Pd2LaCa2 (space group P21/m, monoclinic) by ML-DFT-r2SCAN -> formation energy -0.62 eV/atom
AgTl2Sb3O3 (space group P4/nmm, tetragonal) by ML-DFT-r2SCAN -> bulk modulus 28.7 GPa
I4/mmm MoSi2(001) on P-3m1 BaMg2Sb2(0001) by ML-r²SCAN+rVV10 with HSE06 band edges (remark: this method failed a lab check) -> electron barrier 0.44 eV
VO10N3 (space group P21/c, monoclinic), (100) surface by ML-r²SCAN+rVV10 -> ionization potential 8.55 eV
Sr3Ge6O9N4 (space group P3, trigonal) by ML-DFT-r2SCAN -> electronic permittivity 3.35
ZnNiCoHf (space group P-3m1, trigonal) by ML-DFT-r2SCAN (remark: without LO-TO splitting) -> highest zone-center phonon 260 cm-1
a-SiO2/(Pb,Sc)O_x/a-HfO2 (Pb:Sc = 75:25 in the interlayer) by ML-DFT-r2SCAN (remark: a learned potential made the glass; this method failed a lab check; the HfO2 is largely crystalline) -> threshold shift -0.758 V
Fm-3m Ag(100) on Fm-3m Rb2S(111) by ML-r²SCAN+rVV10 (remark: this method failed a lab check) -> work of separation 0.36 J/m²
Au3Rh4InSc2Zr5 (space group P3m1, trigonal) by ML-DFT-r2SCAN -> shear modulus 39.8 GPa
NiTaSe5 (space group Cmcm, orthorhombic) by ML-r²SCAN+rVV10 -> bulk modulus 41.2 GPa
O-terminated diamond(110) contacted by Er3Si5 by ML-r²SCAN with HSE06 band edges (remark: this method failed a lab check; 4f levels left out) -> electron barrier 2.73 eV
Cu5Ga2V4MgO19 (space group P3, trigonal) by ML-DFT-r2SCAN -> bulk modulus 107 GPa